Learned estimates of DFT results for possibly hypothetical materials.

Formula & Space group & System & Theory & Remark & Result \\
\hline
TiNi3 contact on GaAs (100) & - & - & ML-r2SCAN & - & interfacial energy 1.18 J/m2 \\
amorphous Si80Ni20 oxynitride with 23% N & - & - & ML-r2SCAN with HSE06's shift & a learned potential made the glass; this method failed a lab check & predicted band gap energy by the Tauc method 4.57 eV \\
Ag1 Co1 K1 O3 & Imm2, orthorhombic & - & ML-r2SCAN & - & r2SCAN-BTE orientationally averaged lattice thermal conductivity at room temperature in the isotopically pure limit 2.34 W/m-K \\
CuCrO2 (1-102)/SiO2 (100) [I-42d] interface & - & - & ML-r2SCAN+rVV10 with HSE06 band edges & - & VBM of CuCrO2 relative to SiO2 3.13 eV \\
B6 Fe4 O13 & I-42m, tetragonal & - & ML-HSE06 & - & predicted band-gap energy 3.53 eV \\
Co (0001) deposited on cubic perovskite-structured KTaO3 (110) & - & - & ML-r2SCAN+rVV10 with HSE06 band edges & - & electron Schottky barrier -0.26 eV \\
amorphous Te55Sb32Ge13 & - & - & ML-r2SCAN+D3 & a learned potential made the glass & formation energy per atom 0.02 eV/atom \\
AgMg (110) deposited on Ga2O3 (100) (β-gallia type) & - & - & ML-r2SCAN+rVV10 & this method failed a lab check & work of separation (WoS) 1.01 J/m2 \\
VNi15Al4 & P4/mmm & (111) surface & ML-r2SCAN & - & work function Φ 4.65 eV \\
Ge7 H4 O6 Sn1 & P2_1, monoclinic & - & ML-r2SCAN+rVV10 & without LO-TO splitting & highest-frequency Γ mode without LO–TO splitting 2342 cm^-1 \\
amorphous HfO2-WO3 (molar ratio 86:14) & - & - & ML-r2SCAN+rVV10 & a learned potential made the glass & density ρ 8.76 g cm⁻³ \\
amorphous Ge91As9 & - & - & ML-r2SCAN+rVV10 & a learned potential made the glass & density ρ 5.33 g cm⁻³ \\
P42/mnm MgH2(100) on Fd-3m Ge(111) & - & - & ML-r2SCAN+rVV10 with HSE06 band edges & - & VBM of MgH2 relative to Ge -3.18 eV \\
3C-AlN & - & substitutional O on the N site (O_N), at the allowed chemical potentials that minimize its formation energy & ML-r2SCAN with HSE06 band edges & further charges may be stable & midgap formation energy -0.80 eV \\
Cd8 Co1 Rb15 S32 Si8 & P1, triclinic & (111) surface plane & ML-r2SCAN & - & surface energy per unit area 0.24 J/m2 \\
As1 Ga1 Ge1 Sn1 & Pmn2_1, orthorhombic & (100) surface plane & ML-r2SCAN+rVV10 & - & surface energy per unit area 0.87 J/m2 \\
Ba3AlP3 & Cmce & Y on P's site, in the growth that favours it most & ML-r2SCAN+rVV10 with HSE06 band edges & further charges may be stable & midgap formation energy 2.30 eV \\
Cu3 Ni1 O4 & Cmmm, orthorhombic & neutral missing Ni atom (V_Ni), Ni-rich limit & ML-r2SCAN & - & E_form 2.59 eV \\
Cu1 K3 O1 & P6_3/mmc, hexagonal & (10-10) surface plane & ML-r2SCAN+rVV10 & - & ionization potential 2.45 eV \\
stannite-type Cu2CdGeTe4 & - & substitutional Sb on the Ge site (Sb_Ge) & ML-r2SCAN+rVV10 with HSE06 band edges & further charges may be stable & (+1/0) level relative to the valence band maximum 0.43 eV \\
Ca2HfVO6 & P21/c & - & ML-r2SCAN+U & without LO-TO splitting & highest-frequency Γ mode without LO–TO splitting 796 cm^-1 \\
a-P0.7Hf0.3S2.35/GaN stack & - & - & ML-r2SCAN with hybrid band edges & a learned potential made the glass; this method failed a lab check & CBM of P0.7Hf0.3S2.35 relative to GaN 1.93 eV \\
Ge2 Nb2 Ti1 & P4/mbm, tetragonal & - & ML-PBEsol & - & G 105 GPa \\
Ba4 Ga1 Nb1 O8 & Cmmm, orthorhombic & gallium–niobium anti-site defect pair, charge: 0 & ML-r2SCAN & - & energy cost of swapping two nearby atoms 0.46 eV \\